At the ML model of a dielectric-dependent hybrid with spin–orbit coupling level, the β-Ga2O3–β-(AlxGa1−x)2O3 (x = 0.75) heterointerface on a (010) β-In0.25Ga1.75O3 substrate (remark: this method failed a lab check) shows a barrier height for holes going from β-Ga2O3 to β-Al1.5Ga0.5O3 of 0.15 eV.
According to ML-GGA-PBEsol, IrTh2 (space group Fddd) has a bulk modulus B of 95 GPa.
According to ML-r2SCAN+rVV10, amorphous BaHfSiOx (Ba:Hf:Si = 40:37:23) (remark: a learned potential made the glass) has a mass density (ρ) of 6.00 g/cm^3.
At the ML-r²SCAN level, Pt5Te8(10-14) (space group P-3m1) shows a r²SCAN ΔE_ads(N) of 1.88 eV.